ML-DFT (r2SCAN) predicts that ZnFeCuNi9 in I4/mmm has an energy of cohesion of 4.39 eV/atom. ML-r2SCAN+rVV10 gives CsAuPuS3 in Cmcm an energy of cohesion of 4.33 eV/atom. ML-DFT (r2SCAN) gives ErRu2Si2 in I4/mmm an energy of cohesion of 6.26 eV/atom. ML-r2SCAN+rVV10 gives Ta4TiSb8 in R-3m an energy of cohesion of 4.76 eV/atom. ML-DFT (r2SCAN) predicts that La3In2Al3Se12 in Ia-3d has an energy of cohesion of 4.34 eV/atom. ML-r2SCAN+rVV10 predicts that Pd2Ta5W2Ru6 in P6_3/mmc has an energy of cohesion of 7.37 eV/atom. ML-DFT (r2SCAN) gives Al2Sr in Pc an energy of cohesion of 3.26 eV/atom. ML-DFT (r2SCAN) predicts that Li6LaCeO6 in P-31c has an energy of cohesion of 4.98 eV/atom. ML-DFT (r2SCAN) gives Mg3Sc4Se8 in C2/m an energy of cohesion of 4.55 eV/atom. ML-r2SCAN+rVV10 gives Ca3Sc5S8 in R-3m an energy of cohesion of 5.52 eV/atom. ML-DFT (r2SCAN) gives ScMg3 in P6_3/mmc an energy of cohesion of 2.32 eV/atom. ML-DFT (r2SCAN) gives Nb2RbC in R-3m an energy of cohesion of 5.31 eV/atom. ML-r2SCAN+rVV10 gives Na2Bi2O5 in Ima2 an energy of cohesion of 3.75 eV/atom. ML-DFT (r2SCAN) predicts that FeSn2RhW3 in C2/m has an energy of cohesion of 5.73 eV/atom. ML-r2SCAN+rVV10 predicts that SrSnSeO6 in Pmc2_1 has an energy of cohesion of 4.60 eV/atom. ML-DFT (r2SCAN) gives LaPt3 in P63/mmc an energy of cohesion of 6.20 eV/atom. ML-DFT (r2SCAN) gives Y3Al2 in P4/mbm an energy of cohesion of 4.24 eV/atom. ML-DFT (r2SCAN) predicts that La5CuAg4 in P4/mmm has an energy of cohesion of 3.72 eV/atom. ML-DFT (r2SCAN) gives Y4Ga21Ag3Rh4 in P-6m2 an energy of cohesion of 3.81 eV/atom. ML-r2SCAN+rVV10 predicts that Zn2CdSiSeS3 in Cm has an energy of cohesion of 3.42 eV/atom. ML-DFT (r2SCAN) predicts that LaCu4Al2 in Pnma has an energy of cohesion of 4.11 eV/atom. ML-DFT (r2SCAN) predicts that Sc3Hf2NbN6 in Cmmm has an energy of cohesion of 6.99 eV/atom. ML-DFT (r2SCAN) predicts that MgSe in F-43m has an energy of cohesion of 3.54 eV/atom. ML-DFT (r2SCAN) predicts that Rh2Cu3Ag in P4mm has an energy of cohesion of 4.18 eV/atom.